Estimated by a model fitted to DFT

CuZn(110)/V-terminated SrVO₃(001) (cubic perovskite type) interface by ML-predicted r2SCAN+rVV10 (remark: this method has passed no lab check, and failed one on pairs that react) => work of separation 1.12 J/m²
hexagonal Ru(101̄1) on top of hexagonal Be(0001) by ML-predicted r2SCAN+rVV10 => work of separation 4.73 J/m²
Ca(001) on MoB2(01−12) (rhombohedral MoB2 structure) by ML-predicted r2SCAN+rVV10 (remark: this method has passed no lab check, and failed one on pairs that react) => work of separation 2.44 J/m²
tetragonal Ca₄Sb₂O(001) on top of tetragonal CaO₂(001) by ML-predicted r2SCAN+rVV10 => work of separation 0.74 J/m²
CsCl-type TbZn(110) on top of tetragonal Hf₃Te₂(001) by ML-predicted r2SCAN+rVV10 => work of separation 1.21 J/m²
cubic Co₂MnSi(110) on top of cubic NiAl(110) by ML-predicted r2SCAN+rVV10 => work of separation 4.37 J/m²
monoclinic HfTe₃(001) on top of anti-ThCr2Si2-type Gd₂BiO₂(103) by ML-predicted r2SCAN+rVV10 => work of separation 0.77 J/m²
fcc Pt(111) on top of cubic ThN(100) by ML-predicted r2SCAN+rVV10 => work of separation 4.02 J/m²
rock-salt ThSe(100) on top of orthorhombic Ba₂ZnAs₂(010) by ML-predicted r2SCAN+rVV10 (remark: this method failed a lab check: work of separation) => work of separation 0.56 J/m²
hexagonal TaSi₂(0001) on top of cubic LaH₂(111) by ML-predicted r2SCAN+rVV10 => work of separation 2.31 J/m²
hexagonal Be(0001) on top of hexagonal Si₃N₄(0001) by ML-predicted r2SCAN+rVV10 (remark: this method failed a lab check: work of separation) => work of separation 2.27 J/m²
tetragonal AgAuF₄(100) on top of hexagonal GaN(112̄0) by ML-predicted r2SCAN+rVV10 => work of separation 2.02 J/m²